V2CSb (space group P6_3/mmc) was studied in ML-r²SCAN, where its rigidity modulus equals 72 GPa.
MgAs2F12 (space group P-1) (temp. 300 K) was studied in ML-r2SCAN+rVV10, where its κL (isotopically pure) equals 1.96 W/m·K.
Ti3C2Cl2/InSe monolayer was studied in ML-r2SCAN+rVV10, where its energy per unit area to separate the interface into unrelaxed slabs equals 0.22 J m-2.
A neutral Se vacancy in LiMg2InSe4 (space group Cm) (Se-rich) was studied in ML-r2SCAN+rVV10, where its ΔEf equals 2.18 eV.
The (10-14) surface of Co3Si3Ni4Pt4 (space group R-3m) was studied in ML-r²SCAN, where its work function equals 4.81 eV.
Al0.0625Ga0.9375Sb/In0.3125Al0.6875Sb, (001) orientation, at the in-plane lattice constant of InP was studied in ML-HSE06 + SOC (remark: this method failed a lab check), where its valence band offset Ev(Al0.0625Ga0.9375Sb) − Ev(In0.3125Al0.6875Sb) equals 0.18 eV.
Within ML-r2SCAN+rVV10, C13H9N3O6S2 (space group P-1) is found to have a conduction-band effective mass of 7.3 m0.
Within ML-HSEsol, Al3TeAgS (space group P1) is found to have a predicted VBM–CBM gap of 0.49 eV.
Within ML-r2SCAN+rVV10, Ti8Sn (space group I4/mmm) is found to have a formation energy per atom of -0.11 eV atom⁻¹.
Tl(0001)/γ-LiAlO2-structured LiAlO2(100) was studied in ML-r2SCAN+rVV10 with HSE06 band edges, where its Schottky barrier to the conduction band equals 2.02 eV.
Rb2Mg2C12O12·2H2O (space group P2_1/c) was studied in ML-r²SCAN, where its rigidity modulus equals 18.4 GPa.
Ir(100)/WSSe monolayer (Se side down) was studied in ML-r2SCAN+rVV10 with HSE06 band edges (remark: this method failed a lab check), where its Schottky barrier to the conduction band equals 1.12 eV.